ErSc3In4F24 (P1) was studied in ML-r2SCAN+rVV10, where its formation energy E_f calculated with spin–orbit coupling (SOC) equals -3.5 eV/atom.

Hf3Au2Pd4 (C2/m) was studied in ML-r²SCAN, where its formation energy E_f calculated with spin–orbit coupling (SOC) equals -0.7 eV/atom.

Within ML-r²SCAN, MnPd14Sb (P4/mmm) is found to have a formation energy E_f calculated with spin–orbit coupling (SOC) of -0.2 eV/atom.

Within ML-r²SCAN, Fe4Pt3Ge (P4/mmm) is found to have a formation energy E_f calculated with spin–orbit coupling (SOC) of -0.2 eV/atom.